Estimates, from a fitted model

Columns: ML-estimated band gap E_g [electronvolts]; ML-estimated melting point [kelvins]; ML-estimated Debye temperature [kelvin]; ML-estimated incompressibility [GPa]
Na2Sr4SiSn3S13 = 2.80 1193 242 32.9
Ca2Nd3Sb3O14 = 4.41 2032 480 151
KBaAsS4 = 2.93 1018 196 21.5
Ba2MgTe3 = 2.63 1553 175 32.6
cubic K2PrZrAs3O12 (P213) = 4.80 1514 362 58
MoFe2O2F4 = 2.01 1172 369 78
BaSr0.97Mg0.03ZnWO6 = 3.57 1847 360 135
FeLiNb2O7 (P21) = 2.14 1551 500 137